These notes report only estimates from a machine-learned model of what the named methods would give, not calculations or measurements. Some random noise has been added.

The value we adopt for the ML-predicted r2SCAN+rVV10 work of separation (relaxed, with the impurity staying on whichever surface gives the lower energy) of an overlayer of TiN(001) on LaPO4(010) (monazite structure) with Cl at 1/2 monolayer coverage at the buried interface (remark: this method failed a lab check: a work of adhesion's change between two substrates) is 0.43 J/m².
For reference, the ML-predicted HSE06 stepwise interstitial binding energy for interstitial Pt bound to the vacancy-dopant cluster AsV in Si (remark: all defects neutral) is 4.6 eV.
For an extra Zn atom between lattice sites immediately neighbouring a substitutional Al atom in silicon, we find the ML-predicted HSE06 defect-pair binding energy (all species neutral, positive for attraction) to be 1.66 eV.
What does ML-predicted HSE06 give for the defect-pair binding energy (all species neutral, positive for attraction) of the nearest-neighbour pair of Ru at an interstitial site and an extra N atom between lattice sites in Si? 1.7 eV.
Entry for Pd at an interstitial site placed at the amorphous HfTiO4-on-Si(001) interface (remark: an idealized interface; a learned potential made the glass): ML-predicted r2SCAN solute segregation energy (energy with the dopant at its preferred interface site less that with it in the semiconductor) = -0.1 eV.
ML-predicted HSE06 interstitial trapping energy (energy before capture minus energy after, neutral charge states throughout) for a monovacancy with three In substituted in its first shell in Ge with the vanadium interstitial attached: about 2.4 eV.
Entry for the Zn interstitial adjacent to a vacancy in Ge (Fd-3m): ML-predicted HSE06 binding energy (drop in energy from two distant neutral defects to one neutral pair) = about 3.64 eV.
The table lists the ML-predicted r2SCAN separation energy per unit area (after relaxation, impurity kept on the side that minimizes the energy) for Tl(0001)/rhombohedral MoB2-type MoB2(01-12) with 1.50 ML of F between film and substrate (remark: not checked against measurements) as 0.6 J/m2.
ML-predicted HSE06 predicts the capture energy (drop in energy on adding one neutral interstitial to the neutral cluster) for the F interstitial attached to a cluster of four Zn substituted next to a vacancy in silicon to be about 3.2 eV.
The ML-predicted r2SCAN value of the interface segregation energy for the amorphous HfO1.22N0.52/SiGe(001) interface with a single Co interstitial (remark: an idealized interface; a learned potential made the glass) is -0.1 eV.
For reference, the ML-predicted r2SCAN+rVV10 interfacial work of separation (both surfaces relaxed, impurity retained by the one that binds it more strongly) for the Na(110)/rhombohedral perovskite-type LaAlO3(10-10) stack with B at 1.36 monolayer coverage between the layers (remark: this method failed a lab check: a work of adhesion's change between two substrates) is 1.1 J/m².
Checked the ML-predicted HSE06 pair binding energy (energy of the isolated neutral defects minus that of the neutral pair) for the 1NN complex of the Ag_Zn substitutional defect with the N interstitial in zinc-blende ZnTe and got 0.7 eV.
Note that the ML-predicted HSE06 pair binding energy for the Zn-on-Si substitution and a vacancy left by a missing Si atom on neighbouring sites in 4H-SiC (remark: all defects neutral) is about 0.6 eV.
According to ML-predicted r2SCAN, the segregation energy (negative when the best interface site is more stable than a site inside the semiconductor) for the Mg/Ge(001) interface with an extra Zr atom between lattice sites (remark: an idealized interface) equals about -1.7 eV.
